{"formula": "amorphous ScBN2 on 3C-SiC", "xc": "ML-r2SCAN with hybrid band edges", "remark": "a learned potential made the glass; this method failed a lab check", "conduction band offset (ScBN₂ relative to 3C-SiC) [eV]": 1.8}
{"formula": "Er24V6CrGaIr3", "sg": "C2/m", "xc": "ML-r2SCAN meta-GGA", "bulk modulus [GPa]": 60}
{"formula": "Ti₅Zn₃CrAg₂", "sg": "C2/m", "xc": "ML-r2SCAN meta-GGA", "predicted E_gap [eV]": 0.0}
{"formula": "monolayer Sb2Te3 on Zn(10-10)", "xc": "ML-r2SCAN+rVV10", "unrelaxed interfacial cleavage energy [J/m^2]": 0.4}